Machine-learning estimates, not calculations

Hf0.5Zr0.5O2 in hafnia's polar orthorhombic form, with Hf and Zr in alternate (001) planes, La_Zr substitutional defect with Sc on the Hf sublattice as its nearest neighbour by surrogate HSE06 => Fermi-level-dependent binding energy at the conduction band's bottom -0.1 eV
rutile (TiO2), single Fe interstitial paired with the V_Ti defect at nearest-neighbour distance by ML-predicted HSE06 => binding energy (attraction positive) for v_Ti(-4) + Fe_i(+3) → v_Ti–Fe_i(-1) 2.04 eV
Cu2O in Pn-3m, Hf-on-Cu substitution as a nearest neighbour of one C atom in an interstitial position by surrogate HSE06 => energy lowering upon pairing, Hf_Cu(+1) + C_i(-1) → Hf_Cu–C_i(0) 1.56 eV
3C-SiC, nearest-neighbour pair of the Sc_C substitutional defect and a single As atom replacing C by ML-predicted HSE06 => defect-pair binding energy for As_C(+1) + Sc_C(0) → As_C–Sc_C(+1) 0.24 eV
wurtzite GaN, P_N–V_N pair in the -1 charge state by ML-estimated HSE06 => migration barrier 4.42 eV
monoclinic ZrO2, +1 state of interstitial Co by ML-r2SCAN => migration barrier 2.84 eV
diamond (C), arsenic in place of one carbon atom paired with interstitial fluorine by surrogate HSE06 => binding energy when E_F lies at the valence band's top 0.89 eV
zinc blende Si₀.₅Ge₀.₅, complex formed by Si-site vanadium and Ge-site In, an ordered alloy by estimated HSE06 => binding energy Eb (In(Ge) (q = -1) + vanadium(Si) (q = +1) → (In(Ge)–vanadium(Si)) (q = 0), positive if bound) 0.69 eV
AlN in P63mc, interstitial Mo diffusion, wurtzite, charge +4 by ML-r2SCAN => migration barrier 2.16 eV
bixbyite Y2O3, complex of Al in place of one Y atom and W replacing an Y atom by surrogate HSE06 => fixed-charge binding energy for Al_Y(0) + W_Y(-1) → Al_Y–W_Y(-1) 0.56 eV
alpha-quartz SiO2 in P3221, I substituting for O next to a K interstitial by ML-estimated HSE06 => energy lowering upon pairing, I_O(+2) + K_i(+1) → I_O–K_i(+3) -1.12 eV
bixbyite In2O3, substitutional I on the O sublattice next to substitutional Si on the In sublattice by ML-predicted HSE06 => complex binding energy for total charge +4 0.01 eV
zinc-blende AlAs in F-43m, Mo on the Al sublattice next to Be on the Al sublattice by ML-predicted HSE06 (remark: shallow levels aren't counted) => ε(0/-1) above the valence band maximum 1.49 eV
polar orthorhombic HfO2, Be on Hf's site next to a vacancy of Hf by surrogate HSE06 (remark: shallow levels aren't counted) => position of the -4/-6 level above the VBM 2.51 eV
quartz-type GeO2, nearest-neighbor pair of a K atom occupying a Ge site and an Ag_Ge substitution by ML-predicted HSE06 (remark: shallow levels aren't counted) => ε(-3/-4) − E_V 3.84 eV
GaAs, +1 state of interstitial Ta atoms, zinc-blende by ML-r2SCAN => diffusion barrier 1.65 eV